Machine-learning estimates, not calculations

4H-carborundum, (P_Si–Fe_i) defect complex by surrogate HSE06 (remark: shallow levels aren't counted) => (2+/+) level relative to the valence band maximum 1.54 eV
molybdenite (moly disulfide) [P63/mmc], (Ga_Mo–Vac_S) defect complex by estimated HSE06 (remark: shallow levels aren't counted) => (−/2−) level relative to the valence band maximum 0.64 eV